Estimates, from a fitted model

# ML-estimated electrical resistivity [μΩ cm]
Fe3HgN (space group Pm-3m, cubic) is 170
Cs24Ge136 is 180
Co9Te8 is 100
AsCoNi is 100
LuCo2B2Si (space group I4/mmm) is 51
AsNiOY is 668
Si3Sr is 90
EuNi6 is 28